Machine-learning estimates for materials that may not exist

| formula | symmetry | system | method | work function [eV] |
|---|---|---|---|---|
| CoSbAs | Pmn21 | (010) surface | ML-r2SCAN meta-GGA | 4.81 |